{"compound": "In3S4Cl (1 0 0)", "space_group": "P21/m", "method": "ML-DFT (r2SCAN)", "ionization potential [eV]": 7.01}
{"compound": "Sc4NbTeSe2", "space_group": "P2/m", "method": "ML-DFT (r2SCAN)", "bulk modulus B0 [GPa]": 83}